LaInO3/LaYO3 heterojunction (substrate: BaSnO3(001)) | an ML model of a dielectric-dependent hybrid+SOC (remark: this method failed a lab check) | valence band offset ΔEv (positive if lower in LaYO3) 0.19 eV
SrSn0.75Ge0.25O3/KTaO3 heterojunction (substrate: AgTaS3(001)) | an ML model of a dielectric-dependent hybrid+SOC (remark: this method failed a lab check) | valence band offset ΔEv (positive if lower in KTaO3) -0.16 eV
KTa0.25Nb0.75O3/SrTiO3 heterojunction (substrate: KTaO3(001)) | an ML model of a dielectric-dependent hybrid+SOC (remark: this method failed a lab check) | valence band offset ΔEv (positive if lower in SrTiO3) -0.24 eV
β-In0.5Ga1.5O3/β-Ga2O3 on β-Al1.25In0.25Ga0.5O3(001) | an ML model of a dielectric-dependent hybrid+SOC (remark: this method failed a lab check) | valence band offset ΔEv (positive if lower in β-Ga2O3) 0.18 eV
LaAlO3/PbZrO3 heterojunction (substrate: GdScO3(001)) | an ML model of a dielectric-dependent hybrid+SOC (remark: this method failed a lab check) | valence band offset ΔEv (positive if lower in PbZrO3) -0.78 eV
KTaO3/AgNbO3 heterojunction (substrate: LSAT(001)) | an ML model of a dielectric-dependent hybrid+SOC (remark: this method failed a lab check) | valence band offset ΔEv (positive if lower in AgNbO3) -1.22 eV
β-Al0.75Ga1.25O3/β-Al1.5In0.5O3 heterojunction (substrate: β-Al0.25Ga1.75O3(010)) | an ML model of a dielectric-dependent hybrid+SOC (remark: this method failed a lab check) | valence band offset ΔEv (positive if lower in β-Al1.5In0.5O3) 0.26 eV
SrHf0.5Sn0.5O3/KTaO3 heterojunction (substrate: Sr0.5Pb0.5SnO3(001)) | an ML model of a dielectric-dependent hybrid+SOC (remark: this method failed a lab check) | valence band offset ΔEv (positive if lower in KTaO3) -0.60 eV
β-Al0.5In0.25Ga1.25O3/β-AlIn0.5Ga0.5O3 heterojunction (substrate: β-Al0.25Ga1.75O3(010)) | an ML model of a dielectric-dependent hybrid+SOC (remark: this method failed a lab check) | valence band offset ΔEv (positive if lower in β-AlIn0.5Ga0.5O3) 0.13 eV
LaScO3/BaTiO3 on SrTiO3(001) | an ML model of a dielectric-dependent hybrid+SOC (remark: this method failed a lab check) | valence band offset ΔEv (positive if lower in BaTiO3) -0.20 eV
β-Al1.25In0.25Ga0.5O3/β-In0.25Ga1.75O3 on β-AlGaO3(−201) | an ML model of a dielectric-dependent hybrid+SOC (remark: this method failed a lab check) | valence band offset ΔEv (positive if lower in β-In0.25Ga1.75O3) -0.28 eV
La0.5Bi0.5ScO3/KTaO3 heterojunction (substrate: BiScO3(001)) | an ML model of a dielectric-dependent hybrid+SOC (remark: this method failed a lab check) | valence band offset ΔEv (positive if lower in KTaO3) 0.82 eV
PbSnO3/SrZr0.25Hf0.75O3 heterojunction (substrate: PbSnO3(001)) | an ML model of a dielectric-dependent hybrid+SOC (remark: this method failed a lab check) | valence band offset ΔEv (positive if lower in SrZr0.25Hf0.75O3) 1.04 eV
Ba0.5Sr0.5ZrO3/Ba0.5Ca0.5HfO3 on K0.5Ag0.5Ta0.5Nb0.5O3(001) | an ML model of a dielectric-dependent hybrid+SOC (remark: this method failed a lab check) | valence band offset ΔEv (positive if lower in Ba0.5Ca0.5HfO3) 0.03 eV
Ca0.5Pb0.5ZrO3/PbZr0.25Ti0.75O3 on YScO3(001) | an ML model of a dielectric-dependent hybrid+SOC (remark: this method failed a lab check) | valence band offset ΔEv (positive if lower in PbZr0.25Ti0.75O3) 0.12 eV
Ba0.5Pb0.5TiO3/KTa0.25Nb0.75O3 heterojunction (substrate: CaHfO3(001)) | an ML model of a dielectric-dependent hybrid+SOC (remark: this method failed a lab check) | valence band offset ΔEv (positive if lower in KTa0.25Nb0.75O3) 0.76 eV
La0.5Y0.5LuO3/LaScO3 on Ba0.5Sr0.5Zr0.75Sn0.25O3(001) | an ML model of a dielectric-dependent hybrid+SOC (remark: this method failed a lab check) | valence band offset ΔEv (positive if lower in LaScO3) 0.36 eV
YAl0.25Lu0.75O3/SrTiO3 heterojunction (substrate: BiSc0.25In0.75O3(001)) | an ML model of a dielectric-dependent hybrid+SOC (remark: this method failed a lab check) | valence band offset ΔEv (positive if lower in SrTiO3) -0.03 eV
LaAl0.25Lu0.75O3/Ba0.5Sr0.5TiO3 heterojunction (substrate: SrTiO3(001)) | an ML model of a dielectric-dependent hybrid+SOC (remark: this method failed a lab check) | valence band offset ΔEv (positive if lower in Ba0.5Sr0.5TiO3) 0.23 eV
BaZr0.5Sn0.5O3/Ba0.5Ca0.5Zr0.25Hf0.75O3 heterojunction (substrate: AgNbO3(001)) | an ML model of a dielectric-dependent hybrid+SOC (remark: this method failed a lab check) | valence band offset ΔEv (positive if lower in Ba0.5Ca0.5Zr0.25Hf0.75O3) -0.06 eV
β-Al1.25Ga0.75O3/β-In0.25Ga1.75O3 heterojunction (substrate: β-Ga2O3(001)) | an ML model of a dielectric-dependent hybrid+SOC (remark: this method failed a lab check) | valence band offset ΔEv (positive if lower in β-In0.25Ga1.75O3) -0.19 eV
PbHf0.25Ti0.75O3/Sr0.5Pb0.5HfO3 heterojunction (substrate: BiScO3(001)) | an ML model of a dielectric-dependent hybrid+SOC (remark: this method failed a lab check) | valence band offset ΔEv (positive if lower in Sr0.5Pb0.5HfO3) 0.09 eV
PbHfO3/SrHfO3 heterojunction (substrate: KTaO3(001)) | an ML model of a dielectric-dependent hybrid+SOC (remark: this method failed a lab check) | valence band offset ΔEv (positive if lower in SrHfO3) 1.16 eV
β-In0.25Ga1.75O3/β-Al1.5In0.5O3 on β-Al0.25In0.5Ga1.25O3(001) | an ML model of a dielectric-dependent hybrid+SOC (remark: this method failed a lab check) | valence band offset ΔEv (positive if lower in β-Al1.5In0.5O3) 0.32 eV
BiScO3/Na0.5Ag0.5TaO3 heterojunction (substrate: SrTiO3(001)) | an ML model of a dielectric-dependent hybrid+SOC (remark: this method failed a lab check) | valence band offset ΔEv (positive if lower in Na0.5Ag0.5TaO3) 0.44 eV
Ba0.5Pb0.5HfO3/LaAl0.5Y0.5O3 heterojunction (substrate: PbTiO3(001)) | an ML model of a dielectric-dependent hybrid+SOC (remark: this method failed a lab check) | valence band offset ΔEv (positive if lower in LaAl0.5Y0.5O3) 0.56 eV
β-Al0.5In0.25Ga1.25O3/β-Al1.5In0.5O3 on β-Al0.75Ga1.25O3(−201) | an ML model of a dielectric-dependent hybrid+SOC (remark: this method failed a lab check) | valence band offset ΔEv (positive if lower in β-Al1.5In0.5O3) 0.19 eV
CaHfO3/PbHfO3 heterojunction (substrate: KTaO3(001)) | an ML model of a dielectric-dependent hybrid+SOC (remark: this method failed a lab check) | valence band offset ΔEv (positive if lower in PbHfO3) -1.09 eV
β-Al0.5Ga1.5O3/β-Al0.75In0.25GaO3 heterojunction (substrate: β-Al0.25Ga1.75O3(010)) | an ML model of a dielectric-dependent hybrid+SOC (remark: this method failed a lab check) | valence band offset ΔEv (positive if lower in β-Al0.75In0.25GaO3) 0.04 eV
KTa0.5Nb0.5O3/LaGa0.5In0.5O3 heterojunction (substrate: SrTiO3(001)) | an ML model of a dielectric-dependent hybrid+SOC (remark: this method failed a lab check) | valence band offset ΔEv (positive if lower in LaGa0.5In0.5O3) -0.09 eV
La0.5Y0.5ScO3/KTa0.5Nb0.5O3 heterojunction (substrate: SrTiO3(001)) | an ML model of a dielectric-dependent hybrid+SOC (remark: this method failed a lab check) | valence band offset ΔEv (positive if lower in KTa0.5Nb0.5O3) 0.13 eV
La0.5Y0.5ScO3/PbHfO3 heterojunction (substrate: KTa0.75Nb0.25O3(001)) | an ML model of a dielectric-dependent hybrid+SOC (remark: this method failed a lab check) | valence band offset ΔEv (positive if lower in PbHfO3) -0.73 eV